Estimates, from a fitted model

For each compound: ML-estimated ΔH_f [eV/atom]; ML-estimated shear modulus [GPa]; ML-estimated thermal conductivity κ [W/(cm K)]; ML-estimated elastic modulus E [GPa]
Sr8Mg4I3N7: -1.07 32 0.0150 81
Al2 H8 Ni1: -0.02 26 0.098 66
gold germanide AuGe: -0.01 27 0.377 78
titanium copper oxide Ti$_{0.83}$Cu$_{0.17}$O$_2$: -2.94 72 0.0358 197
LiRb2InCl6 (space group Fm-3m): -1.95 12 0.0081 29.0
intermetallic YbTa$_2$: 0.00 38 0.139 99
CaTb2: -0.02 15 0.138 36.0
rubidium gallium gold oxide RbGa$_6$AuO$_{11}$: -1.97 52 0.0297 142
iron lead oxide FePb$_2$O$_5$: -1.23 49 0.0235 128
gold iodide AuI$_3$: -0.06 6.9 0.0071 18.5
NiH6SeO7: -1.03 21 0.0190 53
manganese cobalt sulfide Mn$_{0.2}$Co$_{0.8}$S$_{0.89}$: -0.59 47 0.0400 122
intermetallic ZrLa$_2$: -0.04 18 0.088 46.6
intermetallic PtGa$_3$: -0.47 44 0.150 123
Cl9 Lu2 Rb3: -2.50 10 0.0108 25.1
yttrium copper sulfide YCu$_3$S$_3$: -1.05 34 0.0133 89
intermetallic SrCu$_2$: -0.06 20 0.62 53
ErFO: -4.23 74 0.053 192
Cl1 Pd2 Se3: -0.36 16 0.0372 41.8
intermetallic Ni$_{0.67}$Zn$_{0.33}$: -0.19 65 0.499 179
RuGe13: -0.02 52 0.134 131
aluminum vanadium nitride AlV$_2$N: -0.83 120 0.279 286
Sn7Pd3: -0.44 30 0.252 88
cobalt telluride Co$_3$Te: -0.02 38 0.077 103
TiH4: -0.17 34 0.147 85
As3 Se2: -0.09 14 0.0136 33.5
Br1 S1 Tm1: -2.29 17 0.0280 42.2
Ru1 Si3: -0.28 100 0.136 246
ordered Cs$_{1.5}$K$_{0.5}$MoO$_4$: -2.24 11 0.0123 29.4
thallium silver sulfide Tl$_3$AgS$_2$: -0.30 10 0.00455 24.8
bismuth strontium oxide Bi$_2$SrO$_4$: -1.82 19 0.0176 48.6
cesium gadolinium oxide CsGdO$_2$: -2.91 39 0.0218 101